Estimated by a model fitted to DFT

When P213 ZrOS(110) on Pnma LaScO3(100) is calculated with ML-estimated r²SCAN+rVV10, the work of separation W_sep is 1.66 J/m^2.

When Cmcm NbB(010) on Pnma Sr3SiO(010) is calculated with ML-estimated r²SCAN+rVV10 (remark: this method failed a lab check: work of separation), the work of separation W_sep is 1.48 J/m^2.

We ran ML-estimated r²SCAN+rVV10 on a Te(10-10) (P3121)/AgAlTe2(101) (I-42d) junction and found that its work of separation W_sep is 0.33 J/m^2.

When Fm-3m Co(100) on P63/mmc ZrNi3(10-11) is calculated with ML-estimated r²SCAN+rVV10, the work of separation W_sep is 4.04 J/m^2.

We ran ML-estimated r²SCAN+rVV10 on a TiAl3(001) (I4/mmm)/Al2O3(100) (C2/m) junction (remark: this method failed a lab check: work of separation) and found that its work of separation W_sep is 0.62 J/m^2.

We ran ML-estimated r²SCAN+rVV10 on Fm-3m Ca(100) on I4/mmm TiGa3(001) and found that its work of separation W_sep is 2.02 J/m^2.

When a ZrRu(110) (Pm-3m)/TaIr3(110) (Pm-3m) junction is calculated with ML-estimated r²SCAN+rVV10, the work of separation W_sep is 5.03 J/m^2.

We ran ML-estimated r²SCAN+rVV10 on a Cs2SnCl6(110) (Fm-3m)/Rb2HgO2(001) (I4/mmm) junction and found that its work of separation W_sep is 0.13 J/m^2.